# Output of a DFT surrogate for known or invented materials

With ML-HSE06, we obtain for ScCrN2 (space group R-3m) an estimated energy band gap of 2.30 eV.

Calculations on Zn6Y6Se10S5 (space group No. 182) with ML-HSE06 yield an estimated energy band gap of 2.38 eV.

Calculations on MgIn2O4 (space group No. 129) with ML-HSE06 yield an estimated energy band gap of 2.99 eV.

With ML-HSE06, we obtain for AgTi2Al4 (space group R-3m) an estimated energy band gap of 0.00 eV.

Calculations on ZrCdAs2 (space group No. 122) with ML-HSE06 yield an estimated energy band gap of 1.48 eV.

With ML-HSE06, we obtain for MgGdLiGeO4F2 (space group No. 142) an estimated energy band gap of 6.03 eV.

With ML-GW (G₀W₀@HSE06), we obtain for Sr3SiAs4 (space group No. 62) an estimated energy band gap of 1.81 eV.

Calculations on Pt4Ti6ZrCa2O24 (space group No. 14) with ML-HSE06 yield an estimated energy band gap of 2.92 eV.

With ML-HSE06, we obtain for SrZr4Te4Se4 (space group R-3m) an estimated energy band gap of 0.00 eV.

Calculations on CaLiSb (space group No. 62) with ML-DD-RSH-CAM with spin-orbit coupling yield an estimated energy band gap of 1.06 eV.

With ML-HSE06, we obtain for AlZr3N (space group No. 63) an estimated energy band gap of 0.00 eV.

Calculations on FrLaSe2O6 (space group No. 15) with ML-DD-r²SCANH with spin-orbit coupling yield an estimated energy band gap of 7.00 eV.